{"compound": "AgCuZnSnTe4", "space_group": "I-4", "system": "substitutional magnesium impurity at the copper site (MgCu)", "method": "ML-r2SCAN+rVV10 with HSE06 band edges", "remark": "further charges may be stable", "(0/1+) thermodynamic transition level above the valence band edge [eV]": 0.42}
{"compound": "TaCr on amorphous HfSiO4", "method": "ML-DFT-r2SCAN", "remark": "a learned potential made the glass; this method failed a lab check", "gate electrode EWF [eV]": 4.14}
{"compound": "monolayer ZrS2 on Re(0001)", "method": "ML-r2SCAN+rVV10", "unrelaxed work of adhesion [J/m²]": 1.76}
{"compound": "Cs2MnGeCl2F4", "space_group": "Amm2", "method": "ML-DFT-r2SCAN", "formation energy per atom [eV/atom]": -2.42}
{"compound": "La5YS6", "space_group": "C2/m", "method": "ML-r2SCAN+rVV10", "formation energy per atom [eV/atom]": -2.43}
{"compound": "Sr3YTi2O9(0001)", "space_group": "P-3m1", "method": "ML-r2SCAN+rVV10", "work function Φ [eV]": 4.04}
{"compound": "amorphous Hf60Al40 oxynitride with 5% N", "method": "ML-DFT-r2SCAN", "remark": "a learned potential made the glass", "static relative permittivity": 15.6}
{"compound": "Ba3Y4SeO11", "space_group": "Cmc21", "method": "ML-r2SCAN+rVV10", "shear elastic modulus [GPa]": 52}
{"compound": "Ge10Sb17Se66Si7 glass", "method": "ML-r2SCAN+D3", "remark": "a learned potential made the glass", "predicted gap without tail states [eV]": 1.77}
{"compound": "Si0.71Ta0.29O2.145 glass", "method": "ML-r2SCAN+rVV10", "remark": "a learned potential made the glass", "formation energy per atom [eV/atom]": -2.98}
{"compound": "amorphous As13Si11Sb76", "method": "ML-r2SCAN+rVV10", "remark": "a learned potential made the glass", "dens. [g/cm3]": 5.62}
{"compound": "Cs20Li2Ag8TiNb8MoTe40", "space_group": "C2", "system": "neutral vacancy on the silver sublattice (VAg), in the silver-rich limit", "method": "ML-DFT-r2SCAN", "defect formation enthalpy ΔH_f [eV]": 1.18}
{"compound": "amorphous Hf65Nb27Zr8 oxide", "method": "ML-r2SCAN with HSE06's shift", "remark": "a learned potential made the glass; this method failed a lab check", "predicted optical band gap E_g from the Tauc plot [eV]": 4.37}
{"compound": "Tc3MnC", "space_group": "Pm-3m", "method": "ML-DFT-r2SCAN", "ρ(300 K) [uOhm cm]": 37.2}
{"compound": "crystalline Ti3YC4 deposited on a-Al2O3", "method": "ML-DFT-r2SCAN", "remark": "a learned potential made the glass; this method failed a lab check", "gate electrode EWF [eV]": 3.55}
{"compound": "Hf0.7Nb0.15Sr0.15O1.925 glass", "method": "ML-r2SCAN with HSE06's shift", "remark": "a learned potential made the glass; this method failed a lab check", "predicted optical band gap E_g from the Tauc plot [eV]": 4.59}